# Estimates from a network trained on simulations for materials that may not exist

Calculations on a (100)-oriented surface of TiGe (Pnma, no. 62) with ML-r2SCAN yield a workfunction of 3.68 eV.
With an ML model of the study of a defect (r2SCAN+rVV10, against HSE06's band edges), we obtain for the point defect Zn<sub>W</sub> in Y<sub>2</sub>WN<sub>4</sub> (Pc, no. 7) (remark: further charges may be stable) a mid-gap defect formation energy in the most favourable chemical-potential limit of 4.18 eV.
With ML-r2SCAN with hybrid band edges, we obtain for the 4H-SiC/amorphous Sm<sub>0.6</sub>Nb<sub>0.4</sub>O<sub>1.9</sub> interface (remark: a learned potential made the glass; this method failed a lab check; 4f levels left out) an electron tunneling barrier of -0.19 eV.
Calculations on WRe<sub>2</sub>Rh<sub>3</sub> (Pm-3, no. 200) with ML-r2SCAN yield a ΔE<sub>f</sub> of -0.07 eV per atom.
With ML-r2SCAN, we obtain for Ta<sub>12</sub>Mo<sub>12</sub>W<sub>4</sub>C<sub>3</sub>N<sub>9</sub> (P3m1, no. 156) a ΔE<sub>f</sub> of -0.67 eV per atom.
With ML-r2SCAN, we obtain for Ba<sub>4</sub>SrScF<sub>12</sub> (I4/m, no. 87) a hole effective mass m<sub>p</sub>* of 14.7 m0.
With ML-r2SCAN+rVV10, we obtain for Ti<sub>0.7</sub>B<sub>0.3</sub>O<sub>1.85</sub> glass (remark: a learned potential made the glass) a per-atom formation energy of -3.05 eV per atom.
Calculations on the interface of K<sub>0.5</sub>Ag<sub>0.5</sub>Ta<sub>0.75</sub>Nb<sub>0.25</sub>O<sub>3</sub> with Ba<sub>0.5</sub>Ca<sub>0.5</sub>TiO<sub>3</sub> on a (001) Ba<sub>0.5</sub>Pb<sub>0.5</sub>TiO<sub>3</sub> substrate with an ML model of a dielectric-dependent hybrid + SOC (remark: this method failed a lab check) yield an E<sub>c</sub>(Ba<sub>0.5</sub>Ca<sub>0.5</sub>TiO<sub>3</sub>) - E<sub>c</sub>(K<sub>0.5</sub>Ag<sub>0.5</sub>Ta<sub>0.75</sub>Nb<sub>0.25</sub>O<sub>3</sub>) of 0.08 eV.
Calculations on a substitutional Mg impurity at the Cu site in Cu2TcS4 (No. 121) with ML-r2SCAN+rVV10 with HSE06 band edges (remark: further charges may be stable) yield a (0/+1) defect level above the top of the valence band of 0.78 eV.
Calculations on a (111)-oriented surface of YAu<sub>3</sub> (Pm-3m, no. 221) with ML-PBEsol yield a surface formation energy of 1.00 J m-2.
Calculations on a (103)-oriented surface of In<sub>2</sub>GeTe (I-42d, no. 122) with an ML model of the study of adsorption in HSE06+D4 (starting from r2SCAN's structures) yield a ΔE<sub>ads</sub>(CO) at the HSE06-D4 level of -0.40 eV.
Calculations on Li<sub>9</sub>UCuSn<sub>2</sub>Se<sub>10</sub> (P-1, no. 2) with ML-r2SCAN yield a r2SCAN-calculated ε<sub>inf</sub> of 6.78.